Crystal; Functional; Remark; Formation energy E_f [eV/atom]
amorphous 39HfO2-31ZrO2-30SiO2 (mol%); ML-r2SCAN+rVV10; a learned potential made the glass; -3.45
amorphous Ti67Te33 oxide; ML-r2SCAN+rVV10; a learned potential made the glass; -2.55
amorphous Sn31Zn29La22Zr18 oxide; ML-r2SCAN+rVV10; a learned potential made the glass; -2.56
amorphous 64.7SiO2-19.8La2O3-15.6ZrO2 (mol%); ML-r2SCAN+rVV10; a learned potential made the glass; -3.36
amorphous Si52Ga23Zn13Sn12 oxide; ML-r2SCAN+rVV10; a learned potential made the glass; -2.43
a-Ge41Sb24Nb30Se5; ML-r2SCAN+rVV10; a learned potential made the glass; -0.05
amorphous As20Sb18Si62; ML-r2SCAN+rVV10; a learned potential made the glass; 0.15
a-Si0.87Ca0.13O0.592N0.852; ML-r2SCAN+rVV10; a learned potential made the glass; -1.84
Zr73Ti27 metallic glass; ML-r²SCAN; a learned potential made the glass; 0.15
amorphous Sn76Al18In6 oxide; ML-r2SCAN+rVV10; a learned potential made the glass; -1.97
amorphous Si49B33Ca18 oxide; ML-r2SCAN+rVV10; a learned potential made the glass; -2.91
Zr74Y14Nb12 metallic glass; ML-r²SCAN; a learned potential made the glass; 0.18
amorphous Ge87Na13 oxynitride with 9% N; ML-r2SCAN+rVV10; a learned potential made the glass; -1.63
amorphous 48.4SiO2-41.8CaO-9.9Al2O3 (mol%); ML-r2SCAN+rVV10; a learned potential made the glass; -3.21
amorphous 51.9SnO2-20In2O3-16.3Bi2O3-11.9Y2O3 (mol%); ML-r2SCAN+rVV10; a learned potential made the glass; -2.06
amorphous Hf42La30Mo28 oxide; ML-r2SCAN+rVV10; a learned potential made the glass; -3.30
a-Ge57H43 (density 2.067 g/cm³); ML-r2SCAN+rVV10; a learned potential made the glass; 0.25
amorphous 72.6BaO-27.4La2O3 (mol%); ML-r2SCAN+rVV10; a learned potential made the glass; -3.18
a-B16C14N38H32 (density 1.964 g/cm³); ML-r2SCAN+rVV10; a learned potential made the glass; -0.57
amorphous 75.4B2O3-24.6SiO2 (mol%); ML-r2SCAN+rVV10; a learned potential made the glass; -2.61
amorphous Hf37Al34Y29 oxide; ML-r2SCAN+rVV10; a learned potential made the glass; -3.63
a-W0.81Al0.19O1.086N1.086; ML-r2SCAN+rVV10; a learned potential made the glass; -1.54
amorphous Hf71Al29 oxynitride with 43% N; ML-r2SCAN+rVV10; a learned potential made the glass; -2.70
amorphous 72Al2O3-28Ga2O3 (mol%); ML-r2SCAN+rVV10; a learned potential made the glass; -2.86
amorphous 50.9WO3-18.3Al2O3-30.8SiO2 (mol%); ML-r2SCAN+rVV10; a learned potential made the glass; -2.61
a-Al0.53W0.32Zr0.15O0.688N0.912; ML-r2SCAN+rVV10; a learned potential made the glass; -1.91
amorphous 67Nb2O5-33Ta2O5 (mol%); ML-r2SCAN+rVV10; a learned potential made the glass; -2.90
amorphous Zn52Si28In20 oxide; ML-r2SCAN+rVV10; a learned potential made the glass; -2.09
amorphous 56.2B2O3-34.3Al2O3-9.5SiO2 (mol%); ML-r2SCAN+rVV10; a learned potential made the glass; -2.77
amorphous 54.4ZrO2-18.3Ta2O5-27.2SiO2 (mol%); ML-r2SCAN+rVV10; a learned potential made the glass; -3.27
amorphous 71ZrO2-23.2Ga2O3-5.8In2O3 (mol%); ML-r2SCAN+rVV10; a learned potential made the glass; -2.97
Zr53Nb33P14 metallic glass; ML-r²SCAN; a learned potential made the glass; -0.29